These calculated values have been blurred a little, so none is exact.

Using approximate r2SCAN meta-GGA, we find that the E_seg at the most stable site for Ni-doped Ru at 700 K is -0.74 eV.
With exchange and correlation described by approximate r2SCAN meta-GGA, the E_seg at the most stable site for Ta-doped Al at 650 K is about -0.2 eV.
The approximate r2SCAN meta-GGA number for the E_seg at the most stable site of Bi in Cu at 600 K is about -1.4 eV.
The predicted E_seg at the most stable site for Tl-doped Al at 450 K, using approximate r2SCAN meta-GGA, is -0.97 eV.
Method: approximate r2SCAN meta-GGA; property: E_seg at the most stable site; structure: Mn-doped Ag at 450 K; value: about -0.16 eV.
The table lists the approximate r2SCAN meta-GGA E_seg at the most stable site for Ga in Au at 650 K as about -0.5 eV.
Density functional theory with approximate r2SCAN meta-GGA puts the E_seg at the most stable site for Re in Cu at 650 K at about -0.48 eV.
